Calculated results with some random noise added

{"compound": "monoclinic HfO2", "system": "complex of a Ti_Hf substitution and a F atom at an interstitial site", "method": "approximate HSE06", "remark": "Ti_Hf–F_i can rearrange into a lower defect; F_i can rearrange into a lower defect", "binding energy (positive if they attract) (Fermi level at the conduction band's bottom) [eV]": 0.14}
{"compound": "4H-SiC", "system": "C monovacancy next to substitutional B on the Si site", "method": "approximate HSE06", "E(+1/0) − E_VBM [eV]": 1.75}
{"compound": "alpha-quartz SiO2", "system": "B on Si's site next to interstitial Cu", "method": "approximate HSE06", "thermodynamic +1/0 level above the valence band [eV]": 2.45}
{"compound": "α-Al2O3", "system": "substitutional Y on the Al site in the first coordination shell of the O monovacancy", "method": "approximate HSE06", "E(-1/-2) − E_VBM [eV]": 8.07}